Compound & Symmetry & Theory & Remark & Result \\
\hline
Lu$_{2}$OSeF$_{2}$ & Pmc2$_{1}$ & ML-r2SCAN+rVV10 & - & hole mass 1.06 m_e \\
AuNb$_{4}$SiC$_{2}$(10$\bar{1}$0) & P$\bar{6}$m2 & ML-r²SCAN & - & adsorption energy of OH by r2SCAN -1.61 eV \\
interface between Zr$_{0.6}$Zn$_{0.4}$O$_{1.6}$ and MoTe$_{2}$ monolayer & - & ML-r2SCAN with hybrid band edges & a learned potential made the glass; this method failed a lab check & electron barrier 1.55 eV \\
Ir with Se in solid solution (750 K) & - & ML-r²SCAN & - & free energy of segregation to grain boundaries -1.37 eV \\